Learned estimates of DFT results for materials that may not exist.

[ML-r2SCAN, quasi-harmonic to first order] ZrLa5N4 (C2/m): average linear CTE at 300 K (r2SCAN) = 8.2 ppm/°C
[ML-r2SCAN] Ta3Ge2 (P4/mbm): mean linear CTE at 300 K = 7.9 ppm/°C
[ML-r2SCAN+rVV10] NbBaS3 (Pm-3m): mean linear CTE at 300 K = 12.6 ppm/°C
[ML-r2SCAN, quasi-harmonic to first order] SrB2Rh14 (Cmmm): average linear CTE at 300 K (r2SCAN) = 8.9 ppm/°C
[ML-r2SCAN+rVV10] Bi2O2Se (R-3m): mean linear CTE at 300 K = 14.0 ppm/°C
[ML-r2SCAN] FeAl3 (I4/mmm): mean linear CTE at 300 K = 11.4 ppm/°C
[ML-r2SCAN, quasi-harmonic to first order] W2AlCr3 (P6_3/mmc): average linear CTE at 300 K (r2SCAN) = 6.5 ppm/°C
[ML-r2SCAN, quasi-harmonic to first order] AgNaO (I4/mmm): average linear CTE at 300 K (r2SCAN) = 16.0 ppm/°C
[ML-r2SCAN] Hg2OCl2 (P-1): mean linear CTE at 300 K = 21.4 ppm/°C
[ML-r2SCAN, quasi-harmonic to first order] Zr2Sr3O7 (I4/mmm): average linear CTE at 300 K (r2SCAN) = 9.5 ppm/°C
[ML-r2SCAN, quasi-harmonic to first order] ordered K0.75Na0.25Ga2SbO6 (R3): average linear CTE at 300 K (r2SCAN) = 7.4 ppm/°C
[ML-r2SCAN] HfInB (C2/m): mean linear CTE at 300 K = 9.7 ppm/°C
[ML-r2SCAN, quasi-harmonic to first order] Nb2AgC (P63/mmc): average linear CTE at 300 K (r2SCAN) = 7.6 ppm/°C
[ML-r2SCAN+rVV10] ordered MoSe0.5S1.5 (P3m1): mean linear CTE at 300 K = 7.3 ppm/°C
[ML-r2SCAN] TaInN (Pmm2): mean linear CTE at 300 K = 8.5 ppm/°C
[ML-r2SCAN, quasi-harmonic to first order] LaPtAu (Pmmm): average linear CTE at 300 K (r2SCAN) = 12.2 ppm/°C
[ML-r2SCAN+rVV10] ordered TlGa0.5Al0.5Te2 (I-42m): mean linear CTE at 300 K = 19.4 ppm/°C
[ML-r2SCAN, quasi-harmonic to first order] Ba3SbN (Pm-3m): average linear CTE at 300 K (r2SCAN) = 15.8 ppm/°C
[ML-r2SCAN+rVV10] K4SiSe2S2 (P2_12_12): mean linear CTE at 300 K = 26.9 ppm/°C
[ML-r2SCAN, quasi-harmonic to first order] K2ZrTeO6 (Fm-3m): average linear CTE at 300 K (r2SCAN) = 7.6 ppm/°C
[ML-r2SCAN] V4TiO12 (P2_13): mean linear CTE at 300 K = 6.2 ppm/°C
[ML-r2SCAN, quasi-harmonic to first order] AlZr3N (P4/mmm): average linear CTE at 300 K (r2SCAN) = 6.2 ppm/°C
[ML-r2SCAN] FeTa3 (Immm): mean linear CTE at 300 K = 6.3 ppm/°C
[ML-r2SCAN, quasi-harmonic to first order] InAu3 (P6_3/mmc): average linear CTE at 300 K (r2SCAN) = 20.2 ppm/°C
[ML-r2SCAN, quasi-harmonic to first order] Y5GeSe4 (Cm): average linear CTE at 300 K (r2SCAN) = 11.5 ppm/°C
[ML-r2SCAN+rVV10] Au3Dy3P4 (I-43d): mean linear CTE at 300 K = 13.5 ppm/°C
[ML-r2SCAN+rVV10] HfCu4Se4 (I-42m): mean linear CTE at 300 K = 12.7 ppm/°C
[ML-r2SCAN, quasi-harmonic to first order] Ag2Cu3Zn (P63/mmc): average linear CTE at 300 K (r2SCAN) = 18.2 ppm/°C
[ML-r2SCAN+U] LuGeO3 (Pnma): mean linear CTE at 300 K = 7.6 ppm/°C
[ML-r2SCAN] TiEu2O5 (Pnma): mean linear CTE at 300 K = 7.1 ppm/°C
[ML-r2SCAN] Ti2Sn3Si (Pmma): mean linear CTE at 300 K = 12.9 ppm/°C
[ML-r2SCAN, quasi-harmonic to first order] Pb5Bi3Br5N2O10 (I4mm): average linear CTE at 300 K (r2SCAN) = 17.7 ppm/°C